Estimated by a model fitted to DFT

a Cu(111) [Fm-3m]/ZrS3(001) [P2_1/m] stack was studied in ML-r2SCAN+rVV10 (remark: this method failed a lab check: work of separation), where its separation work equals 1.18 J/m².
a Cu6Sn5(100) [C2/c]/SrMg(110) [Pm-3m] stack was studied in ML-r2SCAN+rVV10, where its separation work equals 1.77 J/m².
a Cu(111) [Fm-3m]/Sc2Si2O7(110) [C2/m] stack was studied in ML-r2SCAN+rVV10 (remark: this method failed a lab check: work of separation), where its separation work equals 0.74 J/m².
Cmcm Zr3AlN(001) on Pnma CoB(001) was studied in ML-r2SCAN+rVV10, where its separation work equals 3.93 J/m².
a SnSe2(0001) [P-3m1]/La2O3(0001) [P-3m1] stack was studied in ML-r2SCAN+rVV10, where its separation work equals 0.51 J/m².
Within ML-r2SCAN+rVV10, an YSb(100) [Fm-3m]/KCl(100) [Fm-3m] stack (remark: this method failed a lab check: work of separation) is found to have a separation work of 0.54 J/m².
Within ML-r2SCAN+rVV10, Pa-3 PdAs2(110) on C2/m CuAl(11-2) is found to have a separation work of 1.99 J/m².
Within ML-r2SCAN+rVV10, a NiSi2(110) [Fm-3m]/Bi2MgO6(110) [P4_2/mnm] stack (remark: this method failed a lab check: work of separation) is found to have a separation work of 3.26 J/m².
Within ML-r2SCAN+rVV10, a Ta2C(0001) [P-3m1]/MoS2(0001) [R3m] stack (remark: this method failed a lab check: work of separation) is found to have a separation work of 2.27 J/m².
a WC(11-20) [P-6m2]/SnTe(111) [Fm-3m] stack was studied in ML-r2SCAN+rVV10 (remark: this method failed a lab check: work of separation), where its separation work equals 1.65 J/m².
Within ML-r2SCAN+rVV10, a SrSn(010) [Cmcm]/GeF2(101) [P2_12_12_1] stack (remark: this method failed a lab check: work of separation) is found to have a separation work of 0.9 J/m².
Within ML-r2SCAN+rVV10, an Au(100) [Fm-3m]/SiC(100) [F-43m] stack (remark: this method failed a lab check: work of separation) is found to have a separation work of 3.5 J/m².
Within ML-r2SCAN+rVV10, a V3B2(201) [P4/mbm]/CuS2(110) [Pa-3] stack is found to have a separation work of 3.7 J/m².
Within ML-r2SCAN+rVV10, Ca(111)/KBr(110) (remark: this method failed a lab check: a work of adhesion's change between two substrates) is found to have an ideal work of separation (W_sep) of 0.37 J/m².
a LaZn5(10-10) [P6/mmm]/Co2B(101) [I4/mcm] stack was studied in ML-r2SCAN+rVV10, where its separation work equals 3.4 J/m².
a LiPb(01-12) [R-3m]/Mo5Si3(110) [I4/mcm] stack was studied in ML-r2SCAN+rVV10, where its separation work equals 2.03 J/m².
Within ML-r2SCAN+rVV10, P63/mmc Ti2AlC(0001) on Pm-3m LaPd3(111) is found to have a separation work of 3.82 J/m².
Within ML-r2SCAN+rVV10, a Sr2Nb2O7(010) [Cmc2_1]/LaTaO4(100) [P2_1/c] stack is found to have a separation work of 1.56 J/m².
an Ag3AsS4(010) [Pmn2_1]/GaSe(0001) [P6_3/mmc] stack was studied in ML-r2SCAN+rVV10, where its separation work equals 0.28 J/m².
Fd-3m YRh2(110) on I-42d CaGeN2(001) was studied in ML-r2SCAN+rVV10 (remark: this method failed a lab check: work of separation), where its separation work equals 2.82 J/m².
Within ML-r2SCAN+rVV10, a ZnF2(101) [P4_2/mnm]/RbTbSe2(10-14) [R-3m] stack is found to have a separation work of 0.74 J/m².
Within ML-r2SCAN+rVV10, a CdAs2O6(10-10) [P-31m]/Lu2Si2O7(010) [C2/m] stack is found to have a separation work of 1.04 J/m².
a Bi3Se4(0001) [R-3m]/NbTe2(20-1) [C2/m] stack was studied in ML-r2SCAN+rVV10, where its separation work equals 0.25 J/m².
a Ni3S2(10-11) [R32]/TaAs(001) [I4_1md] stack was studied in ML-r2SCAN+rVV10, where its separation work equals 3.48 J/m².